Neural-network predictions.

ML-DFT-r2SCAN gives SrB2S4 (Cc) (remark: without LO-TO splitting) a highest optical phonon frequency at Γ of 889 1/cm.

ML-DFT-r2SCAN gives Co3 H3 Ho1 N4 O8 Zr4 (R3m) (remark: without LO-TO splitting) a highest optical phonon frequency at Γ of 3030 1/cm.

ML-DFT-r2SCAN predicts that O4 Se1 Zn1 (P-1) (remark: without LO-TO splitting) has a highest optical phonon frequency at Γ of 944 1/cm.

ML-DFT-r2SCAN predicts that NaLi(NO2)2 (Fdd2) (remark: without LO-TO splitting) has a highest optical phonon frequency at Γ of 1413 1/cm.

ML-DFT-r2SCAN predicts that Ge1 O6 Rb2 Te1 (Imma) (remark: without LO-TO splitting) has a highest optical phonon frequency at Γ of 774 1/cm.

ML-r2SCAN+rVV10 gives La2CBr2 (R-3m) (remark: without LO-TO splitting) a highest optical phonon frequency at Γ of 469 1/cm.

ML-r2SCAN+rVV10 gives Cs1 Gd1 Mn1 Te3 (Cmcm) (remark: without LO-TO splitting) a highest optical phonon frequency at Γ of 200 1/cm.

ML-r2SCAN+rVV10 predicts that Ca7 Cl7 I15 S1 (C2/c) (remark: without LO-TO splitting) has a highest optical phonon frequency at Γ of 298 1/cm.

ML-DFT-r2SCAN gives Cu1 Gd4 O7 (C2/m) (remark: without LO-TO splitting) a highest optical phonon frequency at Γ of 611 1/cm.

ML-DFT-r2SCAN gives Nd3 O8 Os1 Si1 (P4_2/mbc) (remark: without LO-TO splitting) a highest optical phonon frequency at Γ of 919 1/cm.

ML-DFT-r2SCAN gives C1 Eu1 F3 Na2 O3 (C2) (remark: without LO-TO splitting) a highest optical phonon frequency at Γ of 1579 1/cm.

ML-DFT-HSE06 predicts that C3 F1 Sr1 (P6_3/mmc) (remark: without LO-TO splitting) has a highest optical phonon frequency at Γ of 1443 1/cm.

ML-r2SCAN+rVV10 predicts that Cs1 F6 In1 Mg1 (Imma) (remark: without LO-TO splitting) has a highest optical phonon frequency at Γ of 592 1/cm.

ML-r2SCAN+rVV10 predicts that HgZn3Te4 (P-4m2) (remark: without LO-TO splitting) has a highest optical phonon frequency at Γ of 192 1/cm.

ML-DFT-r2SCAN gives Hf1 N1 (Pm-3m) (remark: without LO-TO splitting) a highest optical phonon frequency at Γ of 327 1/cm.

ML-r2SCANh predicts that Al2Sb5 (C2) (remark: without LO-TO splitting) has a highest optical phonon frequency at Γ of 314 1/cm.

ML-r2SCAN+rVV10 gives Al1 Bi1 Br6 (P-1) (remark: without LO-TO splitting) a highest optical phonon frequency at Γ of 419 1/cm.

ML-r2SCAN+rVV10 gives Ga1 Se3 Tl1 (Pnma) (remark: without LO-TO splitting) a highest optical phonon frequency at Γ of 276 1/cm.

ML-DFT-r2SCAN gives Sr3Ga3Ge2AsO14 (P321) (remark: without LO-TO splitting) a highest optical phonon frequency at Γ of 857 1/cm.

ML-DFT-r2SCAN gives Nd2 O7 Sn2 (Cc) (remark: without LO-TO splitting) a highest optical phonon frequency at Γ of 725 1/cm.

ML-DFT-r2SCAN predicts that Cu2 F8 Pb1 (I222) (remark: without LO-TO splitting) has a highest optical phonon frequency at Γ of 559 1/cm.

ML-DFT-r2SCAN predicts that Pd1 S2 (C2/c) (remark: without LO-TO splitting) has a highest optical phonon frequency at Γ of 435 1/cm.

ML-DFT-r2SCAN gives Lu1 O6 Rb1 Se2 (P6_3mc) (remark: without LO-TO splitting) a highest optical phonon frequency at Γ of 897 1/cm.

ML-r2SCANh gives As2 S1 Zn2 (I-4m2) (remark: without LO-TO splitting) a highest optical phonon frequency at Γ of 326 1/cm.

ML-HSEsol predicts that ordered Mg0.75Cd0.25Se (R-3m) (remark: without LO-TO splitting) has a highest optical phonon frequency at Γ of 300 1/cm.

ML-DFT-r2SCAN predicts that BaBi6O4(PO4)4 (P-1) (remark: without LO-TO splitting) has a highest optical phonon frequency at Γ of 1078 1/cm.

ML-DFT-r2SCAN predicts that KSrAsO4·8H2O (I4_1md) (remark: without LO-TO splitting) has a highest optical phonon frequency at Γ of 3652 1/cm.

ML-DFT-r2SCAN gives Ge1 Nd1 O6 Sb1 (P312) (remark: without LO-TO splitting) a highest optical phonon frequency at Γ of 710 1/cm.

ML-DFT-r2SCAN gives Ag1 Br1 (Fm-3m) (remark: without LO-TO splitting) a highest optical phonon frequency at Γ of 105 1/cm.

ML-DFT-r2SCAN predicts that Lu1 O3 Y1 (P6_3cm) (remark: without LO-TO splitting) has a highest optical phonon frequency at Γ of 645 1/cm.

ML-DFT-r2SCAN predicts that Ca2 O17 P6 (P2_1) (remark: without LO-TO splitting) has a highest optical phonon frequency at Γ of 1368 1/cm.

ML-r2SCAN+rVV10 gives Cr9 In7 S24 (Cm) (remark: without LO-TO splitting) a highest optical phonon frequency at Γ of 386 1/cm.